{"formula": "amorphous Al79Sr21 oxide", "xc": "ML-r²SCAN", "remark": "a learned potential made the glass", "static dielectric constant ε0": 9.2}
{"formula": "Ti3N2", "sg": "R-3c", "xc": "ML-rev-vdW-DF2", "E_f [eV per atom]": -1.66}
{"formula": "RaCu2O3", "sg": "Pmmn", "xc": "ML-PBEsol+U", "remark": "without LO-TO splitting", "maximum zone-center phonon frequency (no LO-TO splitting) [cm⁻¹]": 574}
{"formula": "Sc2SnSe5", "sg": "Cm", "case": "for T = 300 K", "xc": "ML-r2SCAN+rVV10", "κ_lat without phonon-isotope scattering [W m-1 K-1]": 3.12}
{"formula": "La (111)/AlF3 (01−12) stack", "xc": "ML-r2SCAN+rVV10", "remark": "this method failed a lab check", "reversible work per unit area to separate the interface into two free surfaces [J m-2]": 1.13}
{"formula": "DyPt2Si2", "sg": "P4/nmm", "xc": "ML-r²SCAN", "intraband plasma frequency [eV]": 4.98}
{"formula": "glassy HfO2–TiO2–ZrO2 (66 mol% HfO2, 30 mol% TiO2, 4 mol% ZrO2)", "xc": "ML-r²SCAN", "remark": "a learned potential made the glass", "static dielectric constant ε0": 21.9}
{"formula": "Ca8In3CuNi3Sn18", "sg": "C2/m", "xc": "ML-r²SCAN", "intraband plasma frequency [eV]": 3.17}
{"formula": "In (101)/β-silicon nitride-type Si3N4 (0001) stack", "xc": "ML-r2SCAN+rVV10 with HSE06 band edges", "Schottky barrier height for electrons [eV]": 3.68}
{"formula": "Ni(001) on Y2Si2O7(111) (thortveitite structure)", "xc": "ML-r2SCAN+rVV10 with HSE06 band edges", "Schottky barrier height for electrons [eV]": 2.42}
{"formula": "CaV2Al4", "sg": "Cmcm", "xc": "ML-r²SCAN", "bulk modulus [GPa]": 78}
{"formula": "NiHf3S6", "sg": "Pnma", "case": "Cl on S's site", "xc": "ML-HSE06", "remark": "further charges may be stable", "E(+/0) - E_VBM [eV]": 1.00}